Machine-learning estimates, not calculations

Fm-3m CsF(100) on Fm-3m LiH(100)
functional: ML-estimated r²SCAN+rVV10
work of separation per unit area: 0.28 J/m2

orthorhombic Sr2Sn(001)/cubic CsPbBr3(100)
functional: ML-estimated r²SCAN+rVV10
work of separation per unit area: 1.1 J/m2

R-3m As(0001) on Pm-3m TlBr(100)
functional: ML-estimated r²SCAN+rVV10
remark: this method failed a lab check: work of separation
work of separation per unit area: 0.22 J/m2

Sb(0001) on Ni2B(101) (CuAl2 structure)
functional: ML-estimated r²SCAN+rVV10
remark: this method has passed no lab check, and failed one on pairs that react
interface separation energy: 1.93 J/m2

Fm-3m SrO(100) on P-43m Cu3TaS4(100)
functional: ML-estimated r²SCAN+rVV10
work of separation per unit area: 0.96 J/m2

L12 ThRh3(111)/trigonal Sb2Te(0001)
functional: ML-estimated r²SCAN+rVV10
work of separation per unit area: 2.36 J/m2

AlB2-type YbSi2(10-11)/cubic CoSi2(111)
functional: ML-estimated r²SCAN+rVV10
work of separation per unit area: 2.01 J/m2

orthorhombic BaPd(010)/CsCl-type PrHg(100)
functional: ML-estimated r²SCAN+rVV10
work of separation per unit area: 1.19 J/m2

Ce(111)/rock salt-type CaO(001) interface
functional: ML-estimated r²SCAN+rVV10
remark: this method failed a lab check: a work of adhesion's change between two substrates
interface separation energy: 1.01 J/m2

C2/m Zn2V2O7(110) on Pbcn Rh2O3(001)
functional: ML-estimated r²SCAN+rVV10
work of separation per unit area: 1.32 J/m2

Cmme Pb2OClF(010) on Fm-3m LiCl(100)
functional: ML-estimated r²SCAN+rVV10
work of separation per unit area: 0.2 J/m2

B2 HoRh(110)/L21 Co2MnGe(110)
functional: ML-estimated r²SCAN+rVV10
work of separation per unit area: 3.31 J/m2

cubic SrCl2(111)/orthorhombic Si2CN4(100)
functional: ML-estimated r²SCAN+rVV10
work of separation per unit area: 0.41 J/m2

Os(0001)/CrB-type TaB(101) interface
functional: ML-estimated r²SCAN+rVV10
remark: this method has passed no lab check, and failed one on pairs that react
interface separation energy: 5.21 J/m2

tetragonal BaTe3(100)/tetragonal Pr2O2Te(101)
functional: ML-estimated r²SCAN+rVV10
work of separation per unit area: 0.59 J/m2

CrB-type NiB(110)/rhombohedral KDyS2(10-14)
functional: ML-estimated r²SCAN+rVV10
remark: this method failed a lab check: work of separation
work of separation per unit area: 1.44 J/m2

P21212 Pd7Se4(100) on Pnna GeAsSe(001)
functional: ML-estimated r²SCAN+rVV10
remark: this method failed a lab check: work of separation
work of separation per unit area: 0.97 J/m2

fcc Au(111)/bcc Mo(110)
functional: ML-estimated r²SCAN+rVV10
work of separation per unit area: 3.93 J/m2

cubic YNiBi(100)/cubic RbCaF3(110)
functional: ML-estimated r²SCAN+rVV10
work of separation per unit area: 0.94 J/m2

Re(0001) on Zr-ended SrZrO3(101) (orthorhombic perovskite structure)
functional: ML-estimated r²SCAN+rVV10
remark: this method failed a lab check: a work of adhesion's change between two substrates
interface separation energy: 1.52 J/m2

cubic SrSe(100)/hexagonal AcCl3(10-10)
functional: ML-estimated r²SCAN+rVV10
work of separation per unit area: 0.32 J/m2

orthorhombic Nb2B3(010)/orthorhombic CaTi2O4(010)
functional: ML-estimated r²SCAN+rVV10
work of separation per unit area: 3.79 J/m2

cubic ErSb(100)/delafossite PtCoO2(11-20)
functional: ML-estimated r²SCAN+rVV10
work of separation per unit area: 2.39 J/m2

hexagonal NbSe2(0001)/rhombohedral Bi(0001)
functional: ML-estimated r²SCAN+rVV10
work of separation per unit area: 0.52 J/m2

orthorhombic BaAg2(011)/hexagonal CaP(10-10)
functional: ML-estimated r²SCAN+rVV10
remark: this method failed a lab check: work of separation
work of separation per unit area: 1.05 J/m2

Cmcm NiB(110) on Cmcm Zr3AlN(021)
functional: ML-estimated r²SCAN+rVV10
work of separation per unit area: 4.48 J/m2

P-421c Pd4S(100) on I41/amd SrCu2O2(100)
functional: ML-estimated r²SCAN+rVV10
remark: this method failed a lab check: work of separation
work of separation per unit area: 2.05 J/m2

I4/mcm Co2B(101) on Fm-3m Ag(110)
functional: ML-estimated r²SCAN+rVV10
work of separation per unit area: 2.44 J/m2

P63/mmc AuSn(10-11) on R-3 ZnPdF6(12-32)
functional: ML-estimated r²SCAN+rVV10
remark: this method failed a lab check: work of separation
work of separation per unit area: 2.39 J/m2

β-Ta2N(11-2-1)/cubic BaZrO3(110)
functional: ML-estimated r²SCAN+rVV10
remark: this method failed a lab check: work of separation
work of separation per unit area: 1.88 J/m2

cubic Ta3Al2C(100)/cubic K2SnCl6(100)
functional: ML-estimated r²SCAN+rVV10
remark: this method failed a lab check: work of separation
work of separation per unit area: 1.28 J/m2

Pm-3m YZn(111) on P-6m2 LiPd(10-10)
functional: ML-estimated r²SCAN+rVV10
work of separation per unit area: 3.08 J/m2